ML estimates for possibly hypothetical materials (not simulated directly):

- monoclinic Ba₂TeSbO (P2₁/m): ML-r2SCAN+rVV10 zero-point energy (ZPE) 25.4 meV/atom
- hexagonal In₄B₆O₁₅ (P-62m): ML-r2SCAN meta-GGA zero-point energy (ZPE) 104 meV/atom
- tetragonal BeBi₂MgO₅ (P4/mbm): ML-r2SCAN meta-GGA zero-point energy (ZPE) 66.2 meV/atom
- monoclinic VNa₂F₆ (C2/m): ML-r2SCAN+U zero-point energy (ZPE) 51.0 meV/atom
- trigonal Ta₃I₈ (P-3m1): ML-r2SCAN+rVV10 zero-point energy (ZPE) 21.0 meV/atom
- rhombohedral HgCuF₆ (R-3): ML-r2SCAN meta-GGA zero-point energy (ZPE) 46.6 meV/atom
- In2Cu16NiRh3 (R3): ML-r2SCAN meta-GGA zero-point energy (ZPE) 29.8 meV/atom
- ZrWMoO7 (P21/c): ML-r2SCAN meta-GGA zero-point energy (ZPE) 70.5 meV/atom
- Li3Mg2Sb3S8 (Pnma): ML-r2SCAN+rVV10 zero-point energy (ZPE) 39.8 meV/atom
- triclinic AlAg₂BO₄ (P1): ML-r2SCAN meta-GGA zero-point energy (ZPE) 79 meV/atom
- orthorhombic RbCaB₃H₁₂ (Pmm2): ML-r2SCAN meta-GGA zero-point energy (ZPE) 193 meV/atom
- Tb4Te5Se (C2/m): ML-r2SCAN+rVV10 zero-point energy (ZPE) 18.8 meV/atom
- AgScP2Se6 (C2): ML-r2SCAN+rVV10 zero-point energy (ZPE) 33.5 meV/atom
- MgCu4O8 (R-3m): ML-r2SCAN+U zero-point energy (ZPE) 73.5 meV/atom
- AlCr3HfSe8 (R3m): ML-r2SCAN meta-GGA zero-point energy (ZPE) 33.0 meV/atom
- monoclinic Ti₂InO₅ (C2/m): ML-r2SCAN meta-GGA zero-point energy (ZPE) 66.8 meV/atom